# A fitted model's guesses for known or invented materials (not calculations)

ML-r2SCAN run on ZrLu2O5 (space group #2), (1-11) surface finished: valence band maximum below the vacuum level = 6.13 eV
ML-r2SCAN run on KGdPt2O6 (space group #26), (010) surface finished: γ_surf = 1.04 J/m2